Machine-learning estimates, not calculations

Crystal, Functional, Remark, Work of separation W_sep [J m⁻²]
Yb3Si5(10-11) grown on cubic CuI(110), ML-estimated r2SCAN+rVV10, this method failed a lab check: work of separation, 0.99
VB2(10-12) grown on TaO2(100), ML-estimated r2SCAN+rVV10, -, 1.98
Pm-3m BaMoO3(100) on Cmcm InI(111), ML-estimated r2SCAN+rVV10, this method failed a lab check: work of separation, 0.77
R-3m Bi(0001) on Fm-3m YSe(100), ML-estimated r2SCAN+rVV10, -, 0.72
Fe(110) grown on BaSnF6(10-10), ML-estimated r2SCAN+rVV10, this method failed a lab check: work of separation, 0.51
PtIn2(110) grown on NaRhO2(10-14), ML-estimated r2SCAN+rVV10, this method failed a lab check: work of separation, 1.53
Au(111) on ZrO2(100) (polar orthorhombic hafnia structure), ML-estimated r2SCAN+rVV10, this method failed a lab check: a work of adhesion's change between two substrates, 0.71
Ag(111) grown on MgCu2(100), ML-estimated r2SCAN+rVV10, -, 2.26
TiAl(110) grown on Te(10-10), ML-estimated r2SCAN+rVV10, this method failed a lab check: work of separation, 2.22
CoSn2(100) grown on LaNbO4(110), ML-estimated r2SCAN+rVV10, this method failed a lab check: work of separation, 0.67
Mo(110) grown on wurtzite CuI(10-10), ML-estimated r2SCAN+rVV10, this method failed a lab check: work of separation, 2.1
ThN(100) grown on TiTc(110), ML-estimated r2SCAN+rVV10, -, 2.56
P4/mmm MnIr(110) on C2/m As2Te3(001), ML-estimated r2SCAN+rVV10, this method failed a lab check: work of separation, 2.62
BaAg2(011) grown on Li(110), ML-estimated r2SCAN+rVV10, -, 0.96
F-43m BeSe(100) on Fd-3m Ge(100), ML-estimated r2SCAN+rVV10, -, 0.76
Pmmn TaNi3(100) on Pnma YFeO3(110), ML-estimated r2SCAN+rVV10, this method failed a lab check: work of separation, 2.81